Estimates from a network trained on simulations for real and hypothetical materials

## YScAl12Zn4Co (space group Pmm2)
ML-r2SCAN results
interband ε2 (1 eV): 51.6

## AgGa5 (space group Cmmm)
ML-r2SCAN results
interband ε2 (1 eV): 74

## KCu2H3Se2O10 (space group C2/m)
ML-r2SCAN results
distance to the next valence band: 0.097 eV

## ScIn2NiPd3Au (space group P4mm)
ML-r2SCAN results
cohesive energy: 4.22 eV/atom

## KCuPSe4 (space group I4/mcm)
ML-r2SCAN+rVV10 results
density: 3.98 g/cm³

## Sc2MoN (space group Cmmm)
ML-r2SCAN results
interband ε2 (1.5 eV): 18.9

## Sr14YBe2Pt7 (space group P-6m2)
ML-r2SCAN results
Young's modulus: 36.9 GPa

## NiPd4Ag2 (space group Cmmm)
ML-r2SCAN results
permittivity at 633 nm (ε2): 16.4

## Y3Co3Cu2Ag (space group P-3m1)
ML-r2SCAN results
rms Fermi velocity: 3.41 ×10⁵ m/s

## Zn3Se10O31 (space group P-1), neutral O vacancy, O-rich
ML-r2SCAN results
unrelaxed formation energy: 1.25 eV

## Y3Ti2N4 (space group P-3m1)
ML-rev-vdW-DF2 results
volume: 13.8 Å³/atom

## Sr2ThHfO6 (space group I4/m)
ML-r2SCAN results
r2SCAN gap without the coupling: 4.77 eV

## C22H40N2O4 (space group P-1)
ML-HSE06 results
estimated least direct gap: 5.02 eV

## Ca2Y3NpN6 (space group C2/m)
ML-r2SCAN shifted to the HSE06 gap results
onset of direct absorption at 1 per μm: 1.70 eV

## Mg3H12RhAu (space group R3m)
ML-r2SCAN results
total infrared intensity: 15554 km/mol

## MgMnSn2O6 (space group R3)
ML-r2SCAN+U shifted to the HSE06 gap results
refractive index at 589 nm (along c): 1.94

## ZrPbO4 (space group Cmmm)
ML-r2SCAN results
strongest infrared line: 330 cm-1

## Ac3Mn2Si2N3 (space group R-3m)
ML-r2SCAN results
resistivity times mean free path along best axis: 51.4 ×10⁻¹⁶ Ω m²

## orthorhombic Y4C5 (010)/trigonal GeO2 (10-10) Schottky contact
ML-r2SCAN+rVV10 with HSE06 band edges results
remark: this method failed a lab check
hole barrier: 4.86 eV

## La2PdPtGe4 (space group Amm2)
ML-r2SCAN results
interband ε2 (2 eV): 15.7

## Fe2Sb (space group I41/amd), point defect V_Fe×
ML-r2SCAN results
change of the net moment by a vacancy: -2.213 μB

## C18H14O2 (space group P-1)
ML-r2SCAN + spin-orbit coupling results
r2SCAN gap with the coupling: 2.38 eV

## NaSrMg2F7 (space group Imma)
ML-r2SCAN results
elastic constant (C33): 127 GPa

## CaAl4S7 (space group Pmn21), point defect Mg_Ca, defect formation energy minimized over growth conditions
ML-r2SCAN with HSE06 band edges results
remark: further charges may be stable
formation energy with Fermi level at valence band top (charge -1): 4.47 eV